Rough figures, taken from calculations and perturbed at random

- diamond cubic Si (space group Fd-3m), aluminum at a silicon site next to an extra, interstitial oxygen atom: approximate HSE06 ε(+1/-1) referenced to the valence band edge 0 eV
- α-quartz SiO2, As_Si-C_O pair: approximate HSE06 (remark: As_Si–C_O(+4) may not be converged; As_Si–C_O can rearrange into a lower defect; the host may rearrange around As_Si–C_O(+2); the host may rearrange around As_Si–C_O(+4)) +4/+2 charge-state transition energy above the VBM 0.87 eV
- HfZrO4 (space group Pc), W substituting for Hf and Si occupying one Hf site on neighbouring sites, an ordered alloy: approximate HSE06 (remark: some electrons of Si_Hf–W_Hf(-3) may be the host's own; some electrons of Si_Hf–W_Hf(-6) may be the host's own; Si_Hf–W_Hf(-6) may not be converged; the host may rearrange around Si_Hf–W_Hf(-6)) transition level above valence band (-3/-6) 5.27 eV
- 4H-SiC (space group P63mc), S replacing a C atom paired with S substituting for C: approximate HSE06 (remark: S_C–S_C(+4) may not be converged) ε(+4/+3) referenced to the valence band edge 1.99 eV
- α-Al2O3, Y on Al's site next to Y on Al's site: approximate HSE06 +2/+1 level relative to the VBM 0.5 eV
- wurtzite AlN (space group P63mc), first-neighbour pair formed by O on the N sublattice and Zr at a site normally held by Al: approximate HSE06 transition level above valence band (+1/0) 4.32 eV
- wurtzite GaN (space group P63mc), Cd on Ga's site next to Sc on Ga's site: approximate HSE06 transition level for 0/-1 relative to the VBM 1.21 eV
- polar orthorhombic HfO2, single N atom replacing O adjacent to substitutional Si on the Hf site: approximate HSE06 (remark: N_O–Si_Hf(+4) has rearranged away from the named sites) ε(+4/+3) − E_V 1.74 eV
- HfSiO4 (space group I41/amd), one La atom in place of a host Hf atom paired with Y substituting for Hf at nearest-neighbour distance: approximate HSE06 ε(0/-1) − E_V 0.3 eV
- monoclinic ZrO2, first-neighbour pair formed by Y occupying one Zr site and a single La atom replacing Zr: approximate HSE06 (remark: the host may rearrange around La_Zr–Y_Zr(+1)) +1/0 charge-state transition energy above the VBM 0.36 eV
- InGaZnO4 (space group P2/m), Al_Ga-N_O complex, an ordered alloy: approximate HSE06 transition level above valence band (+2/0) 0.83 eV